Predictions of a model fitted to DFT for real and hypothetical materials (not calculations)

We ran ML-DFT-r2SCAN on NdErTi5O13 (P-3) and found that its electronic permittivity is 5.7.
When SbO(AsO4) (C2/c) is calculated with ML-DFT-r2SCAN, the static dielectric constant is 8.
When vacancy-mediated S self-diffusion in InAsS3 (Pnma) (ion charge: -2, path: the easiest) is calculated with ML-r2SCAN+rVV10 on a learned potential's paths, the migration barrier is 0.8 eV.
We ran ML-r2SCAN+rVV10 on CsGdScAg3Te5 (P212121) (remark: without LO-TO splitting) and found that its highest zone-center phonon is 211 cm-1.
We ran ML-r2SCAN+U and HSE06 on C7H5NO4 (P-1) and found that its electronic permittivity is 2.9.
We ran ML-DFT-HSE06 on N incorporated on the O sublattice in RbLiMoO4 (Cc) (remark: further charges may be stable) and found that its transition level above valence band (+1/0) is 1.7 eV.
We ran ML-r2SCAN+D4 on a HfTeBr(100) slab (C2/m) and found that its surface energy is 0.1 J/m2.
When Ge3Se5 (R3) is calculated with ML-DFT-r2SCAN, the shear modulus is 7 GPa.
When an Au2Mo4O13(010) slab (P-1) is calculated with ML-DFT-r2SCAN, the surface energy is 0.2 J/m2.
We ran ML-DFT-r2SCAN on SiAu8Al6 (R-3) and found that its formation energy is -0.3 eV/atom.
When a Mg2HgGeTe4(10-1) slab (P2) is calculated with an ML model of the study of adsorption in HSE06 (starting from r2SCAN+rVV10's structures), the adsorption energy of CO by HSE06 is -0.4 eV.
We ran ML-DFT-r2SCAN on a La2Sb contact on BAs(001) and found that its interface energy is -0.8 J/m².
We ran an ML model of a dielectric-dependent hybrid + SOC on KTaO3/Ba0.5Ca0.5Sn0.25Ge0.75O3, (001) orientation, at the in-plane lattice constant of La0.5Y0.5Al0.5Sc0.5O3 (remark: this method failed a lab check) and found that its electron barrier from the first layer into the second is -0.8 eV.
When Cs3MnTl3H9W2Cl6 (P21) is calculated with ML-DFT-HSE06, the electronic permittivity is 3.7.
When ZnCr3F11 (P21/c) is calculated with ML-DFT-HSE06, the electronic permittivity is 2.5.
When interstitial V in Ga2VCl8 (C2/c) (in the growth that favours it most) is calculated with ML-r2SCAN+rVV10 with HSE06 band edges (remark: further charges may be stable), the formation energy with Fermi level in mid gap is 2.1 eV.
We ran ML-r2SCAN+rVV10 on amorphous TeO2-Ga2O3-ZrO2 (molar ratio 83:6.4:10.6) (remark: a learned potential made the glass) and found that its density is 5.4 g/cm³.
We ran ML-r2SCAN+rVV10 on Th3Zn3O (Fd-3m) and found that its shear modulus is 46 GPa.
We ran ML-r2SCAN+rVV10 with HSE06 band edges on P63/mmc Ru(0001) on Amm2 BaTiO3(100) (remark: this method failed a lab check) and found that its electron barrier is 0.4 eV.
When the (0001) surface of Cd3Se4 (R-3m) is calculated with ML-RPBE, the adsorption energy of H by RPBE is 0.1 eV.
When Nb incorporated on the Sn sublattice in MgSnN2 (Fd-3m) is calculated with an ML model of the study of a defect (r2SCAN+rVV10, against HSE06's band edges, with one trapped carrier's self-interaction removed) (remark: further charges may be stable), the defect's formation energy in mid-gap, under the growth that favours it is 0.8 eV.
When Tl2GeI2F4 (C2/m) is calculated with ML-DFT-r2SCAN, the hole mass is 0.9 m_e.
When a Cu7Zn2Al2(100) slab (Imm2) is calculated with ML-DFT-r2SCAN, the surface energy is 1.4 J/m2.
When Y2MgRh4P3 (P-4m2) is calculated with ML-DFT-r2SCAN, the bulk modulus is 157 GPa.